Estimates for ideal, clean interfaces

Fd-3m HfMo2(111) on Ccce AuSn4(010) | ML-estimated r2SCAN+rVV10 | work of interfacial separation: 3.53 J/m^2